Rough figures, taken from calculations and perturbed at random.

For reference, the approximate r2SCAN binding energy E_b ((Al_C-Sn_C)[0] from Al_C[0] + Sn_C[0], energy cost of separating the pair) for Al on C's site next to Sn on C's site in C (Fd-3m) is 0.63 eV.
Property: (0/1-) acceptor level above the valence band; system: a complex of a Si vacancy and a Si vacancy (VSi–VSi) in 4H-SiC (remark: v_Si–v_Si(0) can rearrange into a lower defect; v_Si–v_Si(-1) can rearrange into a lower defect; the host may rearrange around v_Si–v_Si(-1)); approximate r2SCAN value: 1.57 eV.
The predicted migration energy (E_m) for three-dimensional transport for diffusion of the Ta_Ni-V_Ni complex in fluorite-type NiSi2 (Fm-3m) (remark: In r2SCAN the search met a form with two or more host atoms on other elements' sites, 1.7 eV under the path's top), using approximate r2SCAN, is about 2.63 eV.
The table lists the approximate r2SCAN bulk-to-interface segregation energy ΔE_seg (Al0.25Ga0.75As bulk reference) for Ge replacing Al or Ga at the interface of Al0.25Ga0.75As grown on GaAs(001) (2D concentration of 1.56×10¹⁴ atoms per cm²) as 0.02 eV.
Approximate PBE0 puts the binding energy E_b ((Ba_Hf-N_O)[4+] from Ba_Hf[0] + N_O[4+], energy cost of separating the pair) for a complex of Ba incorporated on the Hf sublattice and N incorporated on the O sublattice (BaHf–NO) in baddeleyite-type HfO2 (remark: Ba_Hf–N_O(+4) may not be converged; the host may rearrange around Ba_Hf–N_O(+4); the host may rearrange around Ba_Hf(0)) at about 1.94 eV.
Turning to Na interstitial migration in ordered zinc blende SiGe (F-43m, q = +1), the approximate r2SCAN migration energy (E_m) for three-dimensional transport amounts to 0.73 eV.
According to approximate r2SCAN, the site-energy difference ΔE (In0.25Ga0.75As interior − GaAs interior) for Sc replacing Ga or In at the interface of In0.25Ga0.75As grown on GaAs(001) (2D concentration of 1.56×10¹⁴ atoms per cm²) equals -0.28 eV.
If approximate r2SCAN is used for diffusion of the Cr_Cu-V_Cu complex in Cu, the resulting vacancy formation energy E_f is 1.26 eV.
What does approximate r2SCAN give for the upper bound on the 3D migration barrier of diffusion of the N_O-V_O complex in monoclinic ZrO2 (P21/c, q = +1)? 2.41 eV.
Evaluating the solute-vacancy binding energy (positive when binding is favorable) for Ti migration by the vacancy mechanism in Rh (Fm-3m, fcc, on Rh's site, paired with a vacancy of Rh) with approximate r2SCAN gives -0.07 eV.
Within approximate r2SCAN, the work of adhesion W_ad for rigid separation for a Mo3Au/a-ZrO2 stack (remark: a learned potential made the glass) comes to about 1.55 J/m2.
Applied to GaAs0.9375P0.0625/Al0.6875Ga0.3125As on AlAs(001), approximate HSE06 with spin–orbit coupling gives the conduction band offset ΔE_c (positive if lower in GaAs0.9375P0.0625) as about 0.09 eV.
We report the approximate r2SCAN+rVV10 with HSE06 band edges n-type Schottky barrier for the VSe2–GeS monolayer interface (remark: this method failed a lab check: a barrier's change between two contacts, against spectra) as about 1.7 eV.
